Estimated by a model fitted to DFT

[ML-predicted HSE06] diamond cubic Si (space group Fd-3m), C_i interstitial next to a Cr_i interstitial: neutral binding energy = 2.21 eV
[surrogate HSE06] wurtzite GaN, 1NN complex of the Sn-on-Ga substitution with one N atom in an interstitial position: binding energy associated with Sn_Ga(+1) + N_i(0) → Sn_Ga–N_i(+1) = -0.13 eV
[ML-estimated HSE06] bulk 2H-MoS2, complex of Nb at a Mo site and a W_Mo substitution: binding energy (Fermi level at mid-gap) = -0.13 eV
[surrogate HSE06] 4H-SiC (space group P63mc), Mn_C substitutional defect and Ni at a site normally held by C on neighbouring sites: binding energy (positive if they attract) (Mn_C(0) + Ni_C(-1) → Mn_C–Ni_C(-1)) = 1.25 eV
[ML-predicted HSE06] diamond-cubic Ge (space group Fd-3m), complex of Sb occupying one Ge site and Pd substituting for Ge at nearest-neighbour separation: energy lowering upon pairing, Pd_Ge(0) + Sb_Ge(+1) → Pd_Ge–Sb_Ge(+1) = 0.27 eV
[surrogate HSE06] ferroelectric orthorhombic HfO2, O vacancy beside substitutional N on the O sublattice: binding energy associated with N_O(+5) + v_O(+2) → N_O–v_O(+7) = -0.8 eV
[estimated HSE06] Si2N2O (space group Cmc21), Na on Si's site next to Sc on Si's site: binding energy (positive if they attract) (Na_Si(+1) + Sc_Si(0) → Na_Si–Sc_Si(+1)) = 1.15 eV
[surrogate HSE06] monoclinic ZrO2 (space group P21/c), 1NN complex of an interstitial Ni atom with substitutional Si on the Zr site: pair binding energy at total charge +3 = 1.32 eV
[ML-HSE06] BN (space group F-43m), nearest-neighbour pair of a single Li interstitial and a single Be atom replacing B: binding energy (Fermi level at mid-gap) = 1.25 eV
[ML-estimated HSE06] beta-Ga2O3 (space group C2/m), C on O's site next to interstitial K: binding energy (positive if they attract) (C_O(+2) + K_i(+1) → C_O–K_i(+3)) = -0.51 eV
[ML-estimated HSE06] rutile GeO2, complex of a F_i interstitial and a nickel atom at an interstitial site: binding energy (positive if they attract) (F_i(-1) + Ni_i(+1) → F_i–Ni_i(0)) = 0.8 eV
[ML-predicted HSE06] α-quartz SiO2, one Cd atom in place of a host Si atom as a nearest neighbour of the Te_O substitutional defect: complex binding energy for total charge +2 = 6.09 eV